Estimates from a network trained on simulations for known or invented materials (not simulated directly).

When W8O23(O2) [P1] is calculated with ML-r²SCAN (remark: without LO-TO splitting), the maximum zone-center phonon frequency (no LO-TO splitting) is 1126 cm-1.

When AgAuGe2S4 [I-4] is calculated with ML-r2SCAN+rVV10 (remark: without LO-TO splitting), the maximum zone-center phonon frequency (no LO-TO splitting) is 389 cm-1.

When monoclinic O6H6N4S2 [P21/c, No. 14] is calculated with ML-r2SCAN+rVV10 (remark: without LO-TO splitting), the maximum zone-center phonon frequency (no LO-TO splitting) is 3573 cm-1.

When hexagonal tin tantalum sulfide SnTa3S6 [P63/mcm, No. 193] is calculated with ML-r²SCAN (remark: without LO-TO splitting), the maximum zone-center phonon frequency (no LO-TO splitting) is 385 cm-1.

We ran ML-r2SCAN+rVV10 on tetragonal yttrium zirconium antimonide Y4ZrSb5 [I4/m, No. 87] (remark: without LO-TO splitting) and found that its maximum zone-center phonon frequency (no LO-TO splitting) is 191 cm-1.

We ran ML-r²SCAN on monoclinic indium gallium aluminum oxide InGa2AlO6 [Cm, No. 8] (remark: without LO-TO splitting) and found that its maximum zone-center phonon frequency (no LO-TO splitting) is 783 cm-1.

We ran ML-r²SCAN on tetragonal magnesium chromium selenide MgCrSe2 [P4/mmm, No. 123] (remark: without LO-TO splitting) and found that its maximum zone-center phonon frequency (no LO-TO splitting) is 245 cm-1.

We ran ML-r2SCAN+U on rhombohedral calcium yttrium molybdenum oxide Ca2YMoO6 [R-3m, No. 166] (remark: without LO-TO splitting) and found that its maximum zone-center phonon frequency (no LO-TO splitting) is 783 cm-1.

We ran ML-r²SCAN on Na10Zr3Ti2N10 [P-1] (remark: without LO-TO splitting) and found that its maximum zone-center phonon frequency (no LO-TO splitting) is 814 cm-1.

When tetragonal cesium tetrachloropalladate(II) (Cs2PdCl4) [P4/mmm, No. 123] is calculated with ML-r2SCAN+rVV10 (remark: without LO-TO splitting), the maximum zone-center phonon frequency (no LO-TO splitting) is 325 cm-1.

When monoclinic strontium molybdate (SrMoO4) [P21/c, No. 14] is calculated with ML-r²SCAN (remark: without LO-TO splitting), the maximum zone-center phonon frequency (no LO-TO splitting) is 926 cm-1.

When Fe3Sb2Te3 [P-3m1] is calculated with ML-r²SCAN (remark: without LO-TO splitting), the maximum zone-center phonon frequency (no LO-TO splitting) is 237 cm-1.

When Ag2HgSiSeO3 [Cm] is calculated with ML-r2SCANh (remark: without LO-TO splitting), the maximum zone-center phonon frequency (no LO-TO splitting) is 896 cm-1.

When monoclinic YMoBO6 [P21, No. 4] is calculated with ML-r2SCAN+U (remark: without LO-TO splitting), the maximum zone-center phonon frequency (no LO-TO splitting) is 1348 cm-1.

We ran ML-r²SCAN on LiAlSiO4 [Pnma] (remark: without LO-TO splitting) and found that its maximum zone-center phonon frequency (no LO-TO splitting) is 1065 cm-1.

We ran ML-r²SCAN on Sc4Ti3Zn2Ge3O20 [I-4m2] (remark: without LO-TO splitting) and found that its maximum zone-center phonon frequency (no LO-TO splitting) is 846 cm-1.

We ran ML-r2SCANh on Zn3TeS2 [Cc] (remark: without LO-TO splitting) and found that its maximum zone-center phonon frequency (no LO-TO splitting) is 311 cm-1.

We ran ML-r2SCAN+U on cubic phosphorus trioxide (P2O3) [Fd-3m, No. 227] (remark: without LO-TO splitting) and found that its maximum zone-center phonon frequency (no LO-TO splitting) is 1115 cm-1.

We ran ML-r2SCAN+rVV10 on Ag5SbSe5 [C2/m] (remark: without LO-TO splitting) and found that its maximum zone-center phonon frequency (no LO-TO splitting) is 186 cm-1.

When rhombohedral magnesium tantalum niobium oxide Mg4TaNb3O14 [R3m, No. 160] is calculated with ML-r²SCAN (remark: without LO-TO splitting), the maximum zone-center phonon frequency (no LO-TO splitting) is 906 cm-1.

When tetragonal RbCa3Sc2P3O14 [P4/mmm, No. 123] is calculated with ML-r²SCAN (remark: without LO-TO splitting), the maximum zone-center phonon frequency (no LO-TO splitting) is 1135 cm-1.

When monoclinic nickel palladium fluoride Ni2Pd3F15 [P21, No. 4] is calculated with ML-r2SCAN+U (remark: without LO-TO splitting), the maximum zone-center phonon frequency (no LO-TO splitting) is 622 cm-1.

When Zn3Cd7HgTe11 [I-4m2] is calculated with ML-r2SCAN+rVV10 (remark: without LO-TO splitting), the maximum zone-center phonon frequency (no LO-TO splitting) is 183 cm-1.

We ran ML-r2SCAN+rVV10 on rhombohedral Sn4AsP3 [R-3, No. 148] (remark: without LO-TO splitting) and found that its maximum zone-center phonon frequency (no LO-TO splitting) is 292 cm-1.